ML estimates for real and hypothetical materials:

We ran ML-r²SCAN+rVV10 on PdPtBi4 in P2/m, monoclinic and found that its Drude plasma energy ħΩ_p is 5.42 eV.
When C on Te's site in AgZnGaTe3 in Cm (in the growth that favours it most) is calculated with ML-r²SCAN+rVV10 with HSE06 band edges (remark: further charges may be stable), the defect formation energy with EF halfway between the VBM and CBM is 3.29 eV.
We ran ML-r2SCAN meta-GGA on La3Y13O24 in P1, triclinic and found that its bulk elastic modulus is 142 GPa.
We ran ML-r2SCAN meta-GGA on NaGaTe2 in Pna21, orthorhombic and found that its high-frequency dielectric constant ε∞ (r2SCAN) is 5.95.
When the TiZn2–BAs(110) interface is calculated with ML-r2SCAN meta-GGA, the interfacial energy is 0.82 J/m².
When amorphous Zr-Ta-O (cation ratio Zr:Ta = 66:34) is calculated with ML-r²SCAN with HSE06's shift (remark: a learned potential made the glass; this method failed a lab check), the predicted optical band gap Eg from the Tauc plot is 4.84 eV.
When In0.3125Ga0.6875As0.375Sb0.625/In0.25Al0.75As0.6875Sb0.3125 on InAs(001) is calculated with ML-HSE06 + spin-orbit coupling (remark: this method failed a lab check), the ΔEv (In0.3125Ga0.6875As0.375Sb0.625 relative to In0.25Al0.75As0.6875Sb0.3125) is 0.41 eV.
We ran ML-r²SCAN+rVV10 on Sc2Ni2Pt in Immm, orthorhombic and found that its modulus of rigidity is 41.7 GPa.
We ran ML-r²SCAN+rVV10 with HSE06 band edges on a substitutional indium impurity at the magnesium site (InMg) in Mg3HgSe4 in P-43m, cubic (in the growth that favours it most) (remark: further charges may be stable) and found that its defect formation energy with EF halfway between the VBM and CBM is -0.24 eV.
We ran ML-PBEsol + spin-orbit coupling on La4Mg15ZnSiSb13 in Cm, monoclinic and found that its intrinsic resistivity at 300 K is 96 μΩ cm.
We ran ML-HSE06 hybrid DFT on a substitutional bromine impurity at the sulfur site (BrS) in NbS3 in P21/c, monoclinic (remark: further charges may be stable) and found that its (+1/0) donor level above the valence band is 0.33 eV.
When the (001) surface of Ba2Li5O9 in P4/mmm is calculated with ML-r2SCAN meta-GGA, the γ_surf is 0.52 J/m².
We ran ML-HSE06 + spin-orbit coupling on GaAs/In0.4375Ga0.5625As0.8125P0.1875 on InP(001) (remark: this method failed a lab check) and found that its ΔEc (In0.4375Ga0.5625As0.8125P0.1875 relative to GaAs) is -0.11 eV.
When a (100)-oriented surface of AuSbTe in P213, cubic is calculated with ML-r2SCAN meta-GGA, the E_vac − EF is 4.64 eV.
We ran an ML model of a dielectric-dependent hybrid + spin-orbit coupling on LaIn0.5Al0.5O3/Ca0.5Sr0.5ZrO3 on SrTiO3(001) (remark: this method failed a lab check) and found that its ΔEc (Sr0.5Ca0.5ZrO3 relative to LaAl0.5In0.5O3) is -0.80 eV.
When a (012)-oriented surface of pyroxene-type BiGaO3 (from the bulk band edges) is calculated with ML-r2SCAN meta-GGA, the ionisation energy is 6.56 eV.